{"formula": "rhombohedral In4MgP4S", "sg": "R3m", "case": "Sn dopant on an In site (Sn(In))", "xc": "an ML model of the study of a defect (r2SCAN+rVV10, against HSE06's band edges)", "remark": "further charges may be stable", "ΔE_f of the defect at midgap under optimal growth conditions for its formation [eV]": -0.1}
{"formula": "rhombohedral potassium hexafluoroarsenate(V)", "sg": "R-3m", "case": "Se dopant on a F site (Se(F)), in the growth limit that most favours this defect", "xc": "ML-r2SCAN with HSE06 band edges", "remark": "further charges may be stable", "formation energy with the Fermi level at midgap [eV]": 2.2}
{"formula": "cubic strontium metasilicate", "sg": "Pm-3m", "case": "N dopant on an O site (N(O)), in the growth limit that most favours this defect", "xc": "ML-r2SCAN with HSE06 band edges", "remark": "further charges may be stable", "formation energy with the Fermi level at midgap [eV]": 2.2}
{"formula": "orthorhombic strontium arsenide (Sr3As4)", "sg": "Fdd2", "case": "N dopant on an As site (N(As)), in the growth limit that most favours this defect", "xc": "ML-r2SCAN+rVV10 with HSE06 band edges", "remark": "further charges may be stable", "formation energy with the Fermi level at midgap [eV]": 2.3}
{"formula": "SrTe", "sg": "Fm-3m", "case": "Ba on Sr's site, in the growth that favours it most", "xc": "ML-r2SCAN+rVV10 with HSE06 band edges", "remark": "further charges may be stable", "formation energy with the Fermi level at midgap [eV]": 0.2}
{"formula": "monoclinic bismuth indium sulfide (BiInS3)", "sg": "P21/m", "case": "K interstitial (K(i)), in the growth limit that most favours this defect", "xc": "ML-r2SCAN+rVV10 with HSE06 band edges", "remark": "further charges may be stable", "formation energy with the Fermi level at midgap [eV]": 1.3}
{"formula": "BeAl2Ga6Sb10", "sg": "P-1", "case": "Sb on Ga's site, in the growth that favours it most", "xc": "ML-r2SCAN with HSE06 band edges", "remark": "further charges may be stable", "formation energy with the Fermi level at midgap [eV]": 1.4}
{"formula": "Y2Si2O7", "sg": "P21/c", "case": "interstitial H", "xc": "an ML model of the study of a defect (r2SCAN, against HSE06's band edges)", "remark": "further charges may be stable", "ΔE_f of the defect at midgap under optimal growth conditions for its formation [eV]": 1.3}
{"formula": "monoclinic calcium scandium nitride (Ca3ScN3)", "sg": "P21/c", "case": "Sc vacancy (V(Sc)), in the growth limit that most favours this defect", "xc": "ML-r2SCAN with HSE06 band edges", "remark": "further charges may be stable", "formation energy with the Fermi level at midgap [eV]": 3.7}
{"formula": "triclinic Rh2SiO5", "sg": "P-1", "case": "H interstitial (H(i))", "xc": "an ML model of the study of a defect (r2SCAN, against HSE06's band edges)", "remark": "further charges may be stable", "ΔE_f of the defect at midgap under optimal growth conditions for its formation [eV]": 1.2}
{"formula": "rhombohedral bismuth gallium oxide (Bi3GaO6)", "sg": "R-3", "case": "native O interstitial (O(i)), in the growth limit that most favours this defect", "xc": "ML-r2SCAN with HSE06 band edges", "remark": "further charges may be stable", "formation energy with the Fermi level at midgap [eV]": 0.5}
{"formula": "tetragonal potassium cadmium tin telluride (K2CdSnTe4)", "sg": "I-4", "case": "native Te interstitial (Te(i)), in the growth limit that most favours this defect", "xc": "ML-r2SCAN+rVV10 with HSE06 band edges", "remark": "further charges may be stable", "formation energy with the Fermi level at midgap [eV]": 0.9}
{"formula": "hexagonal carborundum", "sg": "P63mc", "case": "Al interstitial (Al(i))", "xc": "an ML model of the study of a defect (r2SCAN, against HSE06's band edges)", "remark": "further charges may be stable", "ΔE_f of the defect at midgap under optimal growth conditions for its formation [eV]": 6.9}
{"formula": "monoclinic dibismuth tritelluride", "sg": "C2/m", "case": "F dopant on a Te site (F(Te)), in the growth limit that most favours this defect", "xc": "ML-r2SCAN+rVV10 with HSE06 band edges", "remark": "further charges may be stable", "formation energy with the Fermi level at midgap [eV]": 0.7}
{"formula": "hexagonal indium aluminum oxide (InAlO3)", "sg": "P63/mmc", "case": "native O interstitial (O(i)), in the growth limit that most favours this defect", "xc": "ML-r2SCAN with HSE06 band edges", "remark": "further charges may be stable", "formation energy with the Fermi level at midgap [eV]": 3.4}
{"formula": "LaCuSnSe3", "sg": "P21/m", "case": "interstitial S, in the growth that favours it most", "xc": "ML-r2SCAN+rVV10 with HSE06 band edges", "remark": "further charges may be stable", "formation energy with the Fermi level at midgap [eV]": 1.6}